Estimated by a model fitted to DFT

Compound, System, Method, Remark, Result
"hafnon, HfSiO4", single Zr atom replacing Si and an interstitial H atom on neighbouring sites, ML-estimated HSE06, shallow levels aren't counted, transition level above valence band (+1/-1) 4.54 eV
Si-I, complex of Pt substituting for Si and a Ni interstitial, estimated HSE06, shallow levels aren't counted, transition level above valence band (+1/0) 0.25 eV